formula  method  valence band step from the substrate to the film [eV]
cubic PbSe(100) on top of cubic ScNiSb(100)  ML-r²SCAN+rVV10 with HSE06 band edges  -0.73
Pnma Mg2SiO4(101) on Pna21 LiB3O5(100)  ML-r²SCAN+rVV10 with HSE06 band edges  1.17
orthorhombic BaZnF4(010) on top of tetragonal CuGaS2(110)  ML-r²SCAN+rVV10 with HSE06 band edges  -4.26
hexagonal MoS2(0001) on top of cubic BeS(111)B  ML-r²SCAN+rVV10 with HSE06 band edges  0.13
tetragonal HfO2(001) on top of rhombohedral AgScO2(01-12)  ML-r²SCAN+rVV10 with HSE06 band edges  -1.69
Fm-3m MgO(100) on R-3m RbLaS2(10-14)  ML-r²SCAN+rVV10 with HSE06 band edges  -1.05
GaSe(0001) [P6_3/mmc] on top of hexagonal ZnS(10-10) [4H polytype]  ML-r²SCAN+rVV10 with HSE06 band edges  1.00
rhombohedral CdCl2(0001) on top of hexagonal InN(11-20)  ML-r²SCAN+rVV10 with HSE06 band edges  -3.20
monoclinic MgGeO3(11-1) on top of cubic Li2O(111)  ML-r²SCAN+rVV10 with HSE06 band edges  -1.39
I4/mmm Ca4Sb2O(001) on P21/c ZrO2(11-1)  ML-r²SCAN+rVV10 with HSE06 band edges  4.10
P21/m TiS3(001) on P63/mmc BaAgP(10-12)  ML-r²SCAN+rVV10 with HSE06 band edges  -0.71
P63mc BeO(10-10) on Fd-3m Ge(110)  ML-r²SCAN+rVV10 with HSE06 band edges  -4.36